Task: estimate the ML-r2SCAN+rVV10 result for SrRe2O8 (strontium perrhenate) (P-3m1, no. 164).
Answer: predicted electronic band gap 4.6 eV

Q: What does ML-HSE give for Ge4Bi2B2Te7Se2 (Cc)?
A: The predicted electronic band gap is 1.0 eV.

Task: estimate the ML-r²SCAN result for RhCo4In11 (P2/m, no. 10).
Answer: rigidity modulus 45 GPa

Task: estimate the ML-r2SCAN+rVV10 result for tantalum titanium germanium zirconium oxide glass (Ti/(Ta+Ti+Ge+Zr) = 0.29, Ge/(Ta+Ti+Ge+Zr) = 0.11, Zr/(Ta+Ti+Ge+Zr) = 0.06) (remark: a learned potential made the glass).
Answer: dens. 6.2 g/cm³

Q: What does ML-r²SCAN give for Mg4TiAu5 (Pmmm, no. 47)?
A: The formation energy per atom is -0.6 eV/atom.

Task: estimate the ML-r²SCAN result for VCoNi2 (Cmcm).
Answer: bulk modulus B 220 GPa

Task: estimate the ML-r2SCAN+rVV10 result for the PdSSe homobilayer (remark: this method failed a lab check).
Answer: work of separation W_sep 0.41 J m⁻²

Q: What does ML-HSE give for a F-on-O substitution (F(O)) in AlWO4 (C2/m, no. 12) (remark: further charges may be stable)?
A: The (1+/0) thermodynamic transition level above the valence band edge is 1.7 eV.

Task: estimate the ML-r2SCAN and r2SCAN+rVV10 result for MgZn5S6 (C2/m, no. 12).
Answer: ε(0) 22

Task: estimate the ML-r²SCAN result for Ca2Pb3(VO4)3Cl (P63/m).
Answer: rigidity modulus 27 GPa

Task: estimate the ML-r2SCAN+rVV10 result for the CuAl2-type Ta2B(101)/Sc(0001) interface (remark: this method failed a lab check).
Answer: W_sep 3.9 J m⁻²

Task: estimate the ML-r²SCAN result for Mg5Ga2 (pentamagnesium digallide) (C2/c, no. 15).
Answer: ωp 4.3 eV

Q: What does ML-r²SCAN give for SrPd2AlSn (P4/nmm, no. 129)?
A: The ωp is 4.8 eV.

Task: estimate the ML-r2SCAN+rVV10 with HSE06 band edges result for the β-NaFeO2-type MgSiN2(100)/Pd(111) interface.
Answer: Ec − EF at the interface 3.6 eV

Q: What does ML-r2SCANh give for BaAl2O4 (barium aluminate) (P3m1, no. 156) (remark: without LO-TO splitting)?
A: The highest Γ-point phonon frequency is 960 cm^-1.

Q: What does ML-r2SCAN+rVV10 give for Ga(010) on Ti2N(101) (anti-rutile structure) (remark: this method failed a lab check)?
A: The W_sep is 2.6 J m⁻².

Q: What does ML-r²SCAN give for La4Fe3Ge11N6 (R-3m, no. 166)?
A: The rigidity modulus is 71 GPa.

Q: What does ML-r²SCAN give for a (110) slab of SrNiS2 (P4/nmm, no. 129)?
A: The surface energy is 0.5 J m⁻².

Task: estimate the ML-r²SCAN result for non-crystalline Ti-B-Al (33 at.% B and 14 at.% Al, balance Ti) (remark: a learned potential made the glass; the modulus is about 15% above a fully relaxed glass's).
Answer: elastic modulus 173 GPa

Q: What does ML-r²SCAN give for an amorphous SiO2–HfO2 dielectric stack incorporating a layer of In–Al–O with cation fractions of 75% In and 25% Al (remark: a learned potential made the glass; this method failed a lab check; the HfO2 is largely crystalline)?
A: The Vt shift is -0.10 V.

Q: What does ML-r2SCAN with HSE06 band edges give for Dy replacing Ra in rhombohedral ZrRaO3 (No. 167) (remark: further charges may be stable; 4f levels left out)?
A: The (1+/0) thermodynamic transition level above the valence band edge is 4.6 eV.

Task: estimate the ML-r²SCAN result for BaBi3O4SeI (P4/nmm, no. 129).
Answer: predicted electronic band gap 0.8 eV

Q: What does ML-r2SCAN+rVV10 give for CuAl2(211) [I4/mcm] deposited on Mg2NF(101) [I41/amd] (remark: this method failed a lab check)?
A: The W_sep is 1.3 J m⁻².

Task: estimate the ML-r²SCAN result for a (110) slab of KHg2AlTe4 (I222, no. 23).
Answer: IP 4.7 eV